Predictions of a model fitted to DFT (not calculations)

cubic Zr$_{3}$TiBiP$_{3}$ (zirconium titanium bismuth phosphide) (Fm$\bar{3}$m, cubic), V$_{\mathrm{Ti}}$ migration, path: the easiest | ML-r2SCAN on a learned potential's paths | migration barrier: 2.68 eV
cubic Ag3 P1 Se4 (P$\bar{4}$3n, cubic), V$_{\mathrm{Ag}}$ migration, ion charge: 1, path: the easiest | ML-r2SCAN on a learned potential's paths | migration barrier: 0.19 eV
rhombohedral bismuth telluride (R$\bar{3}$m, rhombohedral), V$_{\mathrm{Te}}$ migration, ion charge: -2, path: the easiest | ML-r2SCAN+rVV10 on a learned potential's paths | migration barrier: 1.16 eV
tetragonal ZrPd$_{4}$As$_{2}$ (zirconium palladium arsenide) (P4$_{2}$/mnm, tetragonal), V$_{\mathrm{Pd}}$ migration, path: the easiest | ML-r2SCAN on a learned potential's paths | migration barrier: 0.85 eV
Ta3Si (P42/n), Ta migration by the vacancy mechanism, path: the easiest | ML-r2SCAN on a learned potential's paths | migration barrier: 2.28 eV
orthorhombic AgVN$_{2}$ (silver vanadium nitride) (Cmcm, orthorhombic), N hopping between interstitial positions, ion charge: -2, path: the easiest | ML-HSE06 on a learned potential's paths | migration barrier: 1.03 eV
orthorhombic BaCu$_{2}$O$_{3}$ (barium copper oxide) (Cmmm, orthorhombic), V$_{\mathrm{Ba}}$ migration, ion charge: 2, path: the easiest | ML-r2SCAN on a learned potential's paths | migration barrier: 2.32 eV
monoclinic Cr$_{2}$TiTe$_{4}$ (chromium titanium telluride) (C2/m, monoclinic), V$_{\mathrm{Te}}$ migration, path: the easiest | ML-r2SCAN on a learned potential's paths | migration barrier: 1.24 eV